Surrogate-model predictions

We ran ML-estimated HSE06 on the Hf_Sr-W_Ti complex in tetragonal SrTiO3 (space group I4/mcm) and found that its binding energy in the neutral charge state is 0.01 eV.

We ran surrogate HSE06 on a Fe interstitial beside a Ga_Si substitution in zircon (ZrSiO4) and found that its neutral complex dissociation energy is 4.25 eV.

We ran surrogate HSE06 on a complex of Ba in place of one Zr atom and substitutional Be on the Zr sublattice in monoclinic ZrO2 and found that its pair binding energy at total charge -2 is 2.25 eV.

When a single Cl atom replacing O next to one Be atom in place of a host Al atom in α-Al2O3 is calculated with ML-HSE06, the binding energy of the 0 complex is 1.54 eV.

We ran surrogate HSE06 on Ca on Ga's site next to Si on Ga's site in zinc-blende GaAs and found that its binding energy at E_F = the valence band's top is 0.38 eV.

We ran ML-estimated HSE06 on Sr at a site normally held by Y in the first coordination shell of the S-on-O substitution in bixbyite Y2O3 and found that its binding energy with the Fermi level at the conduction band's bottom is 0.05 eV.

We ran ML-HSE06 on the Cu interstitial as a nearest neighbour of P occupying one Zr site in HfZrO4 (space group Pc) (an ordered alloy) and found that its E_B (neutral) is 2.38 eV.

When Be replacing a Ge atom next to interstitial F in germanium is calculated with estimated HSE06, the Fermi-level-dependent binding energy at mid-gap is 0.74 eV.

We ran ML-predicted HSE06 on magnesium on the titanium site beside germanium in place of one titanium atom in anatase TiO2 and found that its energy released by the reaction Ge_Ti(0) + Mg_Ti(-2) → Ge_Ti–Mg_Ti(-2) is 0.06 eV.

We ran ML-HSE06 on Hf occupying one Ga site next to substitutional Re on the Ga site in wurtzite GaN and found that its binding energy (positive if they attract) (Hf_Ga(+1) + Re_Ga(+3) → Hf_Ga–Re_Ga(+4)) is -1.37 eV.

When a single Te atom replacing As as a nearest neighbour of Te on the As sublattice in cubic BAs (space group F-43m) is calculated with ML-estimated HSE06, the pair binding energy for a Fermi level at mid-gap is -0.59 eV.

We ran surrogate HSE06 on a Mo_Hf substitution paired with Si on the Hf site in monoclinic HfO2 and found that its binding energy (positive if they attract) (Fermi level at the host's own trapped hole's level) is 0.21 eV.

When the Li_Cd-Cr_i pair in zinc-blende CdTe (space group F-43m) is calculated with estimated HSE06, the binding energy, neutral complex from neutral partners is 1.5 eV.

We ran ML-predicted HSE06 on an extra, interstitial Li atom beside interstitial Cl in diamond cubic Si (space group Fd-3m) and found that its fixed-charge binding energy for Cl_i(+1) + Li_i(+1) → Cl_i–Li_i(+2) is -0.04 eV.

When the O-on-Si substitution and a single Mg atom replacing Si on neighbouring sites in SiGe, ordered as zinc blende (the real alloy is random) is calculated with surrogate HSE06, the binding energy (positive if they attract) (Mg_Si(-2) + O_Si(+1) → Mg_Si–O_Si(-1)) is 1.18 eV.

We ran estimated HSE06 on the 1NN complex of interstitial Cr with substitutional Al on the W site in bulk 2H-WS2 and found that its binding energy (positive if they attract) (Al_W(-2) + Cr_i(+2) → Al_W–Cr_i(0)) is 2.42 eV.